Output of a DFT surrogate for real and hypothetical materials (not first-principles results):

At the ML-r²SCAN with hybrid band edges level, amorphous Zr0.2Si0.8O2 on a 4H-SiC substrate (remark: a learned potential made the glass; this method failed a lab check) shows an electron tunneling barrier of 2.4 eV.
At the ML-r²SCAN with hybrid band edges level, amorphous Al1O1.09N0.27 on Ga2AsP (remark: a learned potential made the glass; this method failed a lab check) shows an electron tunneling barrier of 1.6 eV.